These calculated values have been blurred a little, so none is exact.

For a complex of a Ta atom occupying a Hf lattice site and a Sr atom occupying a Hf lattice site (TaHf–SrHf) in monoclinic ordered Hf0.5Zr0.5O2 (Pc, chemically ordered alloy), approximate PBE0 gives the transition level above valence band (-1/-2) as 6.13 eV.
Within approximate DFT-r2SCAN, the transition level above valence band (0/-2) for a complex of a Zr atom occupying a La lattice site and a Ge atom occupying a La lattice site (ZrLa–GeLa) in A-La2O3 (remark: Ge_La–Zr_La(0) has rearranged away from the named sites; the host may rearrange around Ge_La–Zr_La(0)) comes to about 3.45 eV.
With approximate DFT-r2SCAN, the transition level above valence band (-1/-2) for C on N's site next to a vacancy of B in h-BN (P63/mmc) (remark: C_N–v_B can rearrange into a lower defect) is about 3.1 eV.
Here the transition level above valence band (+1/0) for a vacancy of O next to a vacancy of Zr in monoclinic ZrO2 (P21/c) (remark: the host may rearrange around v_O–v_Zr(+1); the host may rearrange around v_O–v_Zr(0)) is given by approximate PBE0 as about 1.5 eV.
In this work, the transition level above valence band (0/-1) for Fe on Ga's site next to Mg on Ga's site in β-Ga2O3 (C2/m) at the approximate PBE0 level is about 1.73 eV.
Result for Mg on Al's site next to a vacancy of Al in theta-Al2O3 (C2/m) (remark: Mg_Al–v_Al(-3) may not be converged; Mg_Al–v_Al can rearrange into a lower defect), approximate PBE0 level, transition level above valence band (-2/-3): about 2.51 eV.
The table lists the approximate DFT-HSE06 transition level above valence band (+1/-1) for a complex of a Hf atom occupying a Ge lattice site and a F atom occupying an O lattice site (HfGe–FO) in α-quartz GeO2 (P3_121) (remark: F_O–Hf_Ge(-1) has rearranged away from the named sites) as 4.6 eV.
In this work, the transition level above valence band (+1/-1) for interstitial H in wurtzite AlN (P63mc) at the approximate PBE0 level is about 3.71 eV.
[approximate DFT-r2SCAN] The transition level above valence band (+1/0) for a complex of an Y atom occupying a Zr lattice site and a F atom occupying an O lattice site (YZr–FO) in monoclinic ordered Hf0.5Zr0.5O2 (Pc, chemically ordered alloy) is about -0.26 eV.
